ML-r2SCAN+rVV10 gives Sc2Au3P4 (R-3m) a formation energy per atom of -0.67 eV per atom.
ML-r2SCAN, quasi-harmonic to first order predicts that Bi2InYO6 (I4/mmm, no. 139) has a direction-averaged linear expansion coefficient α_L(300 K) computed with the r2SCAN functional of 8.1 ppm/K.
ML-r2SCAN+rVV10 predicts that a-B2O3 (remark: a learned potential made the glass) has a density (d) of 2.05 g cm⁻³.
ML-r2SCAN+U, with HSE06's ε∞ gives Ru5Lu2Sm4O19 (P-1, no. 2) a static ε_r of 20.1.
an ML model of a dielectric-dependent hybrid+SOC predicts that SrSnO3/Ba0.5Sr0.5GeO3 on LaAlO3(001) (remark: this method failed a lab check) has a VBO (SrSnO3 relative to Ba0.5Sr0.5GeO3) of -0.88 eV.
ML-r2SCAN predicts that a WRh3 contact on AlN(0001) has an interface energy of 2.36 J/m².
ML-r2SCAN+rVV10 predicts that Li(110) in contact with V-ended SrVO3(001) (cubic perovskite type) (remark: this method failed a lab check) has a W_sep of 2.56 J/m².
ML-HSE06 gives La substituting for Sr in Sr5Sb2OS (P4/mmm, no. 123) (remark: further charges may be stable) a trap level E_t − E_v (0/1+) of 1.60 eV.
ML-r2SCAN gives Fe4Sc5Si2Ge2Sb2 (I4mm, no. 107) a plasma energy ħω_p of 1.84 eV.
ML-r2SCAN predicts that a dilute Ga solute in Ir (Fm-3m, no. 225) has a heat of solution ΔH_sol from the pure element of -0.46 eV.
an ML model of a learned potential gives amorphous Sc53As31Al16 oxynitride with 23% N a mass per unit volume of 3.94 g cm⁻³.
ML-r2SCAN predicts that AgIn3MnSr3Ba8 (Imm2, no. 44) has an elastic shear modulus of 9.3 GPa.